ML-r²SCAN+rVV10 with HSE06 band edges predicts that Cr(110) in contact with ZnO(112̄0) has an n-type Schottky barrier of -0.31 eV.

ML-r²SCAN+rVV10 predicts that H₃PO₄ (space group P2₁/c) has a formation enthalpy of -1.62 eV atom⁻¹.

ML-r²SCAN+rVV10 predicts that a hexagonal CrSb(101̄0)/monoclinic Zn₃Mo₂O₉(001) junction (remark: this method failed a lab check) has an interface separation energy of 0.74 J/m2.

ML-DFT (r2SCAN) gives the Bi₃Ta–amorphous SiO₂ interface (remark: a learned potential made the glass) a work of separation W_sep without relaxation of 0.04 J/m2.

ML-DFT (r2SCAN) predicts that Ga₂SiO₅(010) surface (space group Cmc2₁) (from the bulk band edges) has an ionization potential of 8.86 eV.

ML-HSE06 + SOC gives the In₀.₃₁₂₅Ga₀.₆₈₇₅As–GaAs heterointerface, pseudomorphic on In₀.₂₅Ga₀.₇₅P(001) (remark: this method failed a lab check) a barrier height for electrons going from In₀.₃₁₂₅Ga₀.₆₈₇₅As to GaAs of 0.32 eV.

ML-r²SCAN+rVV10 predicts that In₃YS₆ (space group I4₁/amd) (temperature: 300) has a κ_L (avg., isotopically pure, 300 K, r2SCAN-BTE) of 2.00 W m⁻¹ K⁻¹.

ML-hybrid DFT (HSE06) predicts that a substitutional chlorine impurity at the oxygen site in ordered Mg₀.₂₅Zn₀.₇₅O (space group Cm) (remark: further charges may be stable) has a charge-state transition level (1+/0) referenced to the VBM of 3.04 eV.

ML-DFT (r2SCAN) predicts that Gd₆MnSi₃B₁₅Ru (space group R3̄m) has a formation enthalpy of -0.65 eV atom⁻¹.

ML-r²SCAN+U gives CuTlCsF₆ (space group Imma) a bulk modulus B_0 of 43.7 GPa.

ML-r²SCAN+rVV10 gives Ir₂SO₇ (space group Cmc2₁) a predicted band gap E_g of 0.00 eV.

ML-r²SCAN with HSE06 band edges gives a Pt₃Zn/SiGe(001) stack (remark: this method failed a lab check) an n-type Schottky barrier of 0.82 eV.

ML-HSE06 on a learned potential's paths predicts that Ptᵢ migration in MgPtB₂O₆ (space group R3̄) (ion charge: 2, path: the easiest) has a migration barrier of 1.60 eV.

ML-DFT (r2SCAN) gives Pt₄Co₃V₂Hf₃(010) surface (space group Cm) a surface energy σ of 2.22 J/m2.

ML-DFT (r2SCAN) gives Tb₂Y₂Cr₂Si₂Ru₄C₅ (space group Cmcm) a formation enthalpy of -0.52 eV atom⁻¹.

ML-r²SCAN+rVV10 with HSE06 band edges gives monoclinic ScTaO₄(010) with a cubic CaO(100) overlayer, fit 2 a barrier height for holes going from CaO to ScTaO₄ of 1.09 eV.

ML-DFT (r2SCAN) predicts that amorphous SiO₂/HfO₂ with a mixed-oxide dipole layer (75% Be, 25% V) (remark: a learned potential made the glass; this method failed a lab check; the HfO2 is largely crystalline) has a gate threshold voltage shift of 0.089 V.

ML-r²SCAN+rVV10 predicts that amorphous B54Bi46 oxide (remark: a learned potential made the glass) has a gravimetric density of 6.20 g/cc.

ML-r²SCAN+rVV10 with HSE06 band edges gives the ML InSe/ZrTe₂ interface (remark: this method failed a lab check) an n-type Schottky barrier of 0.95 eV.

ML-r²SCANh gives InAgSe₂ (space group I4̄2d) (remark: without LO-TO splitting) a highest optical phonon frequency at Γ of 212 1/cm.

an ML model of the study of adsorption in HSE06+D4 (starting from r²SCAN's structures) predicts that YB₂C(011̄2) surface (space group R3̄m) has a ΔE_ads of O (HSE06-D4) of -2.23 eV.

ML-r²SCAN+rVV10 gives amorphous In–Ba–Sn–O (21.7 at.% In, 14.2 at.% Ba, 5.8 at.% Sn and 58.3 at.% O) (remark: a learned potential made the glass) a Young's modulus of 69 GPa.

ML-r²SCAN+rVV10 predicts that a cubic ZnFe₂O₄(100)/cubic NaCl(100) junction (remark: this method failed a lab check) has an interface separation energy of 0.74 J/m2.

ML-r²SCAN+rVV10 with HSE06 band edges predicts that Ir(111) in contact with LiYF₄(112) has an n-type Schottky barrier of 4.90 eV.